{"compound": "Fe15Mo2Sc2", "space_group": "R-3m", "method": "ML-DFT (r2SCAN)", "rigidity modulus [GPa]": 75}
{"compound": "BaSr2O3", "space_group": "P-3m1", "system": "F on O's site", "method": "ML-r²SCAN with HSE06 band edges", "remark": "further charges may be stable", "(+/0) donor level above the valence band [eV]": 4.12}